# Properties predicted by machine learning

Calculations on V2ZnN (Cmcm) with ML-r²SCAN yield a L* value of 79.